Predictions of a model fitted to DFT for materials that may not exist:

ML-PBEsol+U gives HgSb2H12 in P63/mmc, hexagonal a static dielectric constant of 8.0.
ML-r²SCAN+rVV10 predicts that Li9Y3Zr2Sb10 in P4mm, tetragonal has an estimated band gap of 0.00 eV.
ML-r2SCAN gives ScIrPt2 in P63/mmc, hexagonal an enthalpy of formation of -0.88 eV per atom.
ML-r²SCAN+rVV10 predicts that the Os(10-10)–monolayer HfS2 interface has a work of separation without relaxation of 1.88 J/m2.
ML-r²SCAN+U+rVV10 gives the (10-1) facet of K3Na2AlPt2S2O12 in P-1, triclinic a valence band maximum below the vacuum level of 4.21 eV.
ML-HSE06 predicts that W2Re3O2N8H5 in Cm, monoclinic has an electronic dielectric constant of 9.2.
ML-HSE06 + spin-orbit coupling gives GaSb/In0.5625Al0.4375As on In0.75Al0.25As(001) (remark: this method failed a lab check) a conduction band discontinuity ΔE_c (positive if higher in the second layer) of -0.46 eV.
ML-r²SCAN with HSE06's shift gives amorphous Na-Si-O-N (cation ratio Na:Si = 67:33, N/(N+O) = 0.47) (remark: a learned potential made the glass; this method failed a lab check) an estimated E_g (Tauc) of 3.50 eV.
ML-HSE06 gives CsPaS3 in Pm-3m, cubic an estimated band gap of 2.12 eV.
ML-r²SCAN+rVV10 predicts that amorphous Zr66La20P14 oxide (remark: a learned potential made the glass) has an energy of formation of -3.55 eV per atom.
ML-r2SCAN gives CuMn2GaO6 in C2/c, monoclinic an electronic dielectric constant of 6.97.
ML-r²SCAN+rVV10 predicts that double-layer InSiSe3 (remark: this method failed a lab check) has a work of separation W_sep of 0.251 J/m2.
ML-r²SCAN with hybrid band edges predicts that a Ga2AsP channel with an a-ScO1.29N0.14 dielectric (remark: a learned potential made the glass; this method failed a lab check) has a conduction band discontinuity ΔE_c (positive if higher in the insulator) of 1.39 eV.
an ML model of a dielectric-dependent hybrid + spin-orbit coupling predicts that the β-Al1.5In0.25Ga0.25O3/β-Al1.25Ga0.75O3 heterojunction, strained to β-AlIn0.25Ga0.75O3 (001) (remark: this method failed a lab check) has a valence band discontinuity ΔE_v (positive if higher in the first layer) of -0.08 eV.
ML-r²SCAN+rVV10 predicts that amorphous silicon hafnium tin oxide (Si0.77Hf0.16Sn0.07O2) (remark: a learned potential made the glass) has a density (d) of 3.40 g/cm^3.
ML-r2SCAN gives Rb5Ba2Ra3As5 in C2, monoclinic a static dielectric constant of 18.0.
ML-PBEsol predicts that Cr4Ga2CN in P4/nmm, tetragonal has a bulk modulus B_0 of 219 GPa.
ML-r2SCAN gives amorphous Fe–Si–B (73 at.% Fe, 8 at.% Si and 19 at.% B) (remark: a learned potential made the glass; the modulus is about 15% above a fully relaxed glass's) a Young modulus of 177 GPa.
ML-r²SCAN+rVV10 gives the Cu3Au(111)–monolayer SnO interface a work of separation without relaxation of 1.19 J/m2.
ML-r2SCAN gives the (01-11) facet of FeCo2Ni in P-3m1, trigonal a surface energy per unit area of 2.42 J/m2.
ML-r2SCAN predicts that Al3Ga3Sb16Pd2 in P3m1 has a bulk modulus B_0 of 54 GPa.
ML-r²SCAN+D3 gives amorphous Si30O56S14 (remark: a learned potential made the glass) a ΔE_f of -2.49 eV per atom.
ML-r2SCAN predicts that a neutral zinc monovacancy in ScIrPtZn in F-43m, cubic (at the Zn-rich extreme) has an E_f of 1.67 eV.
an ML model of a learned potential gives amorphous TiYSiOx (Ti:Y:Si = 47:41:12) a mass per unit volume of 4.53 g/cm^3.
ML-HSE06 gives AgRuScO6 in C2/c, monoclinic an estimated band gap of 0.99 eV.
ML-r2SCAN predicts that La2YSn7 in Cmmm, orthorhombic has a plasma frequency ω_p of 3.78 eV.
ML-r2SCAN predicts that the (21-31) facet of CaCoZn4 in P-6m2, hexagonal has a surface energy per unit area of 1.17 J/m2.
an ML model of the study of a defect (r²SCAN, against HSE06's band edges) gives a carbon atom occupying an oxygen lattice site in calcium gallate (CaGa2O4) in Pnma, orthorhombic (remark: further charges may be stable) a mid-gap defect formation energy in the most favourable chemical-potential limit of 4.55 eV.
ML-r2SCAN predicts that C14H8N2O2 in P21/c, monoclinic (remark: without LO-TO splitting) has an ω_max(Γ) of 3219 cm-1.
ML-HSE06 predicts that an aluminum atom occupying a germanium lattice site in RaHf3GeO10 in Pm, monoclinic (remark: further charges may be stable) has an ε(0/-) − E_v of 0.88 eV.
ML-r²SCAN with HSE06's shift gives amorphous hafnium tellurium silicon germanium oxide (Te/(Hf+Te+Si+Ge) = 0.3, Si/(Hf+Te+Si+Ge) = 0.21, Ge/(Hf+Te+Si+Ge) = 0.18) (remark: a learned potential made the glass; this method failed a lab check) an estimated E_g (Tauc) of 4.29 eV.
ML-r2SCAN predicts that Na3Be8Hg4As9 in Cmce, orthorhombic (remark: without LO-TO splitting) has an ω_max(Γ) of 531 cm-1.